crystal; method; interface energy [J/m²]
boron arsenide (001) covered by niobium dihydride; ML-r2SCAN meta-GGA; 1.06
zinc oxide (0001̄) covered by zirconium; ML-r2SCAN meta-GGA; -6.76
RhPb2 on Ga2AsP(001); ML-r2SCAN meta-GGA; 0.67
beryllium telluride (001) covered by platinum monogermanide; ML-r2SCAN meta-GGA; 0.90
diamond (001) covered by palladium monogermanide; ML-r2SCAN meta-GGA; 4.37
diamond (111) covered by Ta₅B₆; ML-r2SCAN meta-GGA; 3.72
TiPt8 on ZnSe(001); ML-r2SCAN meta-GGA; 0.94
6H-SiC (0001) covered by tungsten mononitride; ML-r2SCAN meta-GGA; -0.65